Output of a DFT surrogate for known or invented materials

Calculations on Sn₅Zr₃O₁₆ [No. 65] with ML-r²SCAN (remark: without LO-TO splitting) yield a highest zone-center phonon of 778 cm-1.
With ML-r²SCAN, we obtain for NbSbS₄O₁₃ [No. 8] a shear modulus of 15 GPa.
With ML-r²SCAN, we obtain for SnTe₃ [No. 216] a plasma frequency of 5.7 eV.
Calculations on GaAs0.5Sb0.5/InAs on GaAs(110) with ML-HSE06 + spin-orbit coupling (remark: this method failed a lab check) yield a hole barrier from the first layer into the second of 0.2 eV.
With ML-r²SCAN+rVV10, we obtain for Mo₂BeSe₄ [No. 164] a predicted band gap of 0.9 eV.
Calculations on amorphous Fe₇₈P₉Si₁₃ with ML-r²SCAN (remark: a learned potential made the glass) yield a formation energy of -0.1 eV/atom.
With ML-r²SCAN+rVV10, we obtain for molybdenum(100) on a tantalum ditelluride (20-1) substrate (remark: this method failed a lab check) a work of separation of 2.1 J/m².
With ML-r²SCAN, we obtain for AmPb₂SbO₆ [No. 148] an electron effective mass of 4 m_e.